{"compound": "Ga9Ge6Sb2As7", "space_group": "Cmcm, No. 63", "system": "point defect C_As", "method": "ML-r2SCAN with HSE06 band edges", "remark": "further charges may be stable", "(0/-1) acceptor level above the valence band [eV]": 0.04}
{"compound": "Cu3Ga3Te4Se2", "space_group": "C2, No. 5", "system": "point defect Zn_Ga", "method": "ML-r2SCAN+rVV10 with HSE06 band edges", "remark": "further charges may be stable", "(0/-1) acceptor level above the valence band [eV]": 0.00}
{"compound": "Cu2BeSiS4", "space_group": "I-42m, No. 121", "system": "point defect Br_S", "method": "ML-DD-RSH-CAM", "remark": "further charges may be stable", "(0/-1) acceptor level above the valence band [eV]": 2.30}
{"compound": "SrZn2(AsO4)2", "space_group": "P21/c", "system": "As vacancy", "method": "ML-hybrid DFT (HSE06)", "remark": "further charges may be stable", "(0/-1) acceptor level above the valence band [eV]": 2.88}
{"compound": "LuTaO4", "space_group": "P2/c, No. 13", "system": "point defect W_Ta", "method": "ML-hybrid DFT (HSE06)", "remark": "further charges may be stable", "(0/-1) acceptor level above the valence band [eV]": 4.59}
{"compound": "CaHfN2", "space_group": "P43212, No. 96", "system": "point defect Li_Ca", "method": "ML-hybrid DFT (HSE06)", "remark": "further charges may be stable", "(0/-1) acceptor level above the valence band [eV]": 0.13}
{"compound": "Rb3Y3PuO8", "space_group": "R-3m", "system": "Pu on Rb's site", "method": "ML-hybrid DFT (HSE06)", "remark": "further charges may be stable", "(0/-1) acceptor level above the valence band [eV]": 3.55}
{"compound": "Zr3SiO8", "space_group": "I-42m, No. 121", "system": "point defect Nb_Zr", "method": "ML-r2SCAN with HSE06 band edges", "remark": "further charges may be stable", "(0/-1) acceptor level above the valence band [eV]": 4.51}
{"compound": "KCuS", "space_group": "Pnma", "system": "interstitial H", "method": "ML-r2SCAN+rVV10 with HSE06 band edges", "remark": "further charges may be stable", "(0/-1) acceptor level above the valence band [eV]": 1.74}
{"compound": "MgB2C2", "space_group": "Cmce", "system": "interstitial C", "method": "ML-r2SCAN with HSE06 band edges", "remark": "further charges may be stable", "(0/-1) acceptor level above the valence band [eV]": 1.13}
{"compound": "YSc2Cs3Se6", "space_group": "C2/m", "system": "Y vacancy", "method": "ML-r2SCAN+rVV10 with HSE06 band edges", "remark": "further charges may be stable", "(0/-1) acceptor level above the valence band [eV]": 0.53}
{"compound": "YAgSe2", "space_group": "P-3m1", "system": "Y on Ag's site", "method": "ML-hybrid DFT (HSE06)", "remark": "further charges may be stable", "(0/-1) acceptor level above the valence band [eV]": 2.04}
{"compound": "TiO2", "space_group": "P21/c, No. 14", "system": "point defect Al_Ti", "method": "ML-r2SCAN with HSE06 band edges", "remark": "further charges may be stable", "(0/-1) acceptor level above the valence band [eV]": 0.60}
{"compound": "LaZn3As3", "space_group": "R-3", "system": "O on Zn's site", "method": "ML-hybrid DFT (HSE06)", "remark": "further charges may be stable", "(0/-1) acceptor level above the valence band [eV]": 0.24}
{"compound": "AcOF", "space_group": "R-3m, No. 166", "system": "point defect V_F", "method": "ML-hybrid DFT (HSE06)", "remark": "further charges may be stable", "(0/-1) acceptor level above the valence band [eV]": 5.25}
{"compound": "Ca2SiO4", "space_group": "Pnma, No. 62", "system": "point defect N_O", "method": "ML-hybrid DFT (HSE06)", "remark": "further charges may be stable", "(0/-1) acceptor level above the valence band [eV]": 2.82}